Predictions of a model fitted to DFT for known or invented materials (not simulated directly):

Formula & Symmetry & System & Theory & Surface energy per unit area [J/m^2] \\
\hline
MoRuAs (molybdenum ruthenium arsenide) & Pnma, orthorhombic & (111) surface plane & ML-DFT-r2SCAN & 1.8 \\